Output of a DFT surrogate for materials that may not exist.

N16H18O6 (space group No. 2) was studied in ML-r2SCAN+rVV10, where its hole effective mass equals 10.5 m_0.

amorphous Y52Al32Ni16 oxide was studied in ML-r2SCAN+rVV10 (remark: a learned potential made the glass), where its mass density equals 4.64 g cm⁻³.

Gd3BiMnTi3O14 (space group No. 166) was studied in ML-r2SCAN and HSE06, where its high-frequency dielectric constant ε_∞ equals 5.70.

Cs2ZnPo2 (space group No. 72) (temperature: 300) was studied in ML-r2SCAN+rVV10, where its isotopically pure average lattice thermal conductivity at 300 K (r2SCAN, BTE) equals 0.63 W m⁻¹ K⁻¹.

Within ML-r2SCAN, CuPtTe2 (space group P-3m1) is found to have a heat of formation of -0.21 eV/atom.

Within ML-r2SCAN, Ca2ThFeCo5H12 (space group No. 1) is found to have a shear modulus G of 51 GPa.

Within ML-r2SCAN, a single silicon impurity atom in ω-Ti is found to have a solution energy E_sol (elemental solute reference) of -1.32 eV.

Within ML-r2SCAN, the (001) surface of Fe2IrPt6 (space group Fmmm) is found to have a surface formation energy of 2.01 J m⁻².